Output of a DFT surrogate:

With ML-r²SCAN, we obtain for SnTiGe2Se6 (R3) a shear modulus of elasticity of 11 GPa.
With ML-HSE, we obtain for a V_{Mo} center in MoZrSe4 (P-6m2) (remark: further charges may be stable) an ε(+/0) − Ev of 0.2 eV.